Machine-learning estimates, not calculations

| Compound | Symmetry | Case | Functional | Remark | Result |
|---|---|---|---|---|---|
| monoclinic InGaZnO4 (IGZO) | P2/m, #10 | Sn-N pair (Sn_In–N_i), ordered alloy | ML-estimated HSE06 | shallow levels aren't counted | (3+/2+) level relative to the valence band maximum 0.7 eV |
| bixbyite indium oxide | - | Na-Fe pair (Na_In–Fe_i) | ML-predicted HSE06 | - | pairing energy (energy cost of separating the pair) for neutral pair from neutral constituents 5.05 eV |
| 2H-WS2 | P63/mmc | F on S's site next to Ti on W's site | ML-estimated HSE06 | - | pairing energy (energy cost of separating the pair) for F_S (q = +1) + Ti_W (q = -2) ⇌ (F_S–Ti_W) (q = -1) 1.78 eV |
| zinc-blende gallium antimonide | F-43m, #216 | Al-Y pair (Al_Ga–Y_Ga) | ML-HSE06 | - | pairing energy (energy cost of separating the pair) for Al_Ga (q = 0) + Y_Ga (q = 0) ⇌ (Al_Ga–Y_Ga) (q = 0) 0.02 eV |
| wurtzite beryllium oxide | P63mc, #186 | Sr-Zr pair (Sr_Be–Zr_Be) | estimated HSE06 | - | pairing energy (energy cost of separating the pair) for Fermi level at the valence band maximum -0.75 eV |
| monoclinic ZrO2 (zirconia) | P21/c, #14 | Au_i migration, monoclinic, singly positive | surrogate r2SCAN | - | migration barrier 2.33 eV |
| cubic C (carbon) | Fd-3m, #227 | vacancy-Na pair (Vac_C–Na_i) | estimated HSE06 | - | pairing energy (energy cost of separating the pair) for Vac_C (q = 0) + Na_i (q = +1) ⇌ (Vac_C–Na_i) (q = +1) 2.85 eV |
| 2H-molybdenum disulfide | P63/mmc, #194 | F-Fe pair (F_S–Fe_Mo) | estimated HSE06 | - | pairing energy (energy cost of separating the pair) for F_S (q = -1) + Fe_Mo (q = 0) ⇌ (F_S–Fe_Mo) (q = -1) 0.08 eV |
| alpha-alumina | - | Ge-P pair (Ge_Al–P_O) | surrogate HSE06 | shallow levels aren't counted | (4+/3+) level relative to the valence band maximum 1.41 eV |
| orthorhombic Si2N2O (disilicon dinitride oxide) | Cmc21, #36 | C-Te pair (C_Si–Te_N) | surrogate HSE06 | shallow levels aren't counted | (2+/+) level relative to the valence band maximum 0.48 eV |
| wurtzite GaN | P63mc | Nb on Ga's site next to O on N's site | estimated HSE06 | - | pairing energy (energy cost of separating the pair) for neutral pair from neutral constituents 0.29 eV |
| monoclinic HfZrO4 (HZO) | Pc, #7 | La-Zn pair (La_Zr–Zn_Zr), ordered alloy | surrogate HSE06 | shallow levels aren't counted | (0/-) level relative to the valence band maximum 0.94 eV |
| h-boron nitride | - | Mg-vacancy pair (Mg_B–Vac_B) | estimated HSE06 | - | pairing energy (energy cost of separating the pair) for Mg_B (q = -1) + Vac_B (q = -1) ⇌ (Mg_B–Vac_B) (q = -2) 1.32 eV |
| wurtzite aluminum nitride | P63mc, #186 | Ge-Mo pair (Ge_Al–Mo_Al) | estimated HSE06 | - | pairing energy (energy cost of separating the pair) for Ge_Al (q = -1) + Mo_Al (q = 0) ⇌ (Ge_Al–Mo_Al) (q = -1) 0.91 eV |
| 4H-SiC | P63mc | interstitial Cu next to interstitial Mn | ML-HSE06 | shallow levels aren't counted | (0/-) level relative to the valence band maximum 2.9 eV |
| wurtzite ZnO | P63mc | Be on Zn's site next to C on O's site | surrogate HSE06 | - | pairing energy (energy cost of separating the pair) for Be_Zn (q = 0) + C_O (q = 0) ⇌ (Be_Zn–C_O) (q = 0) 0.13 eV |
| monoclinic gallium oxide | - | F-Cl pair (F_O–Cl_i) | surrogate HSE06 | - | pairing energy (energy cost of separating the pair) for F_O (q = +1) + Cl_i (q = -1) ⇌ (F_O–Cl_i) (q = 0) 1.3 eV |
| β-silicon nitride | P63/m, #176 | In-vacancy pair (In_Si–Vac_Si) | surrogate HSE06 | - | pairing energy (energy cost of separating the pair) for Fermi level at the conduction band minimum -1.42 eV |
| cubic CeO2 | - | As on Ce's site next to Fe on Ce's site | ML-HSE06 | shallow levels aren't counted | (+/0) level relative to the valence band maximum 1.57 eV |
| hexagonal lanthanum oxide | P-3m1, #164 | Y-Li pair (Y_La–Li_i) | ML-estimated HSE06 | - | pairing energy (energy cost of separating the pair) for neutral pair from neutral constituents 0.21 eV |
| HfO2 | Pca21 | As on Hf's site next to interstitial Cr | ML-predicted HSE06 | shallow levels aren't counted | (3-/4-) level relative to the valence band maximum 5.65 eV |
| zinc-blende indium phosphide | - | Mg-Zr pair (Mg_In–Zr_In) | ML-HSE06 | - | pairing energy (energy cost of separating the pair) for Mg_In (q = -1) + Zr_In (q = +1) ⇌ (Mg_In–Zr_In) (q = 0) 0.28 eV |
| rhombohedral LaAlO3 | R-3c | Nb on La's site next to W on La's site | ML-HSE06 | - | pairing energy (energy cost of separating the pair) for Nb_La (q = 0) + W_La (q = 0) ⇌ (Nb_La–W_La) (q = 0) 0.67 eV |
| silicon-I | - | Co-Fe pair (Co_i–Fe_i) | estimated HSE06 | - | pairing energy (energy cost of separating the pair) for Co_i (q = +1) + Fe_i (q = +1) ⇌ (Co_i–Fe_i) (q = +2) -0.18 eV |
| zinc-blende aluminum arsenide | F-43m, #216 | Nb-P pair (Nb_Al–P_As) | ML-estimated HSE06 | - | pairing energy (energy cost of separating the pair) for Fermi level at the conduction band minimum 0.29 eV |
| alpha-quartz SiO2 | P3221 | Ga on O's site next to S on O's site | ML-predicted HSE06 | - | pairing energy (energy cost of separating the pair) for Ga_O (q = +1) + S_O (q = 0) ⇌ (Ga_O–S_O) (q = +1) 1.3 eV |
| zinc-blende gallium phosphide | - | C-Se pair (C_P–Se_P) | estimated HSE06 | - | pairing energy (energy cost of separating the pair) for C_P (q = -1) + Se_P (q = +1) ⇌ (C_P–Se_P) (q = 0) 0.39 eV |
| α-germanium | - | Bi-Co pair (Bi_Ge–Co_i) | surrogate HSE06 | - | pairing energy (energy cost of separating the pair) for neutral pair from neutral constituents -0.09 eV |
| rutile germanium dioxide | P42/mnm, #136 | F-Zr pair (F_O–Zr_Ge) | ML-HSE06 | - | pairing energy (energy cost of separating the pair) for neutral pair from neutral constituents 0.17 eV |
| α-tin monoxide | P4/nmm, #129 | As-N pair (As_O–N_O) | ML-HSE06 | - | pairing energy (energy cost of separating the pair) for Fermi level at the valence band maximum 0.81 eV |
| rhombohedral LiTaO3 (lithium tantalate) | R3c, #161 | Ge_i migration, rhombohedral, net charge 0 | estimated r2SCAN | - | migration barrier 0.77 eV |
| cubic yttrium oxide | Ia-3, #206 | F-Be pair (F_O–Be_i) | ML-estimated HSE06 | - | pairing energy (energy cost of separating the pair) for F_O (q = +1) + Be_i (q = 0) ⇌ (F_O–Be_i) (q = +1) 0.27 eV |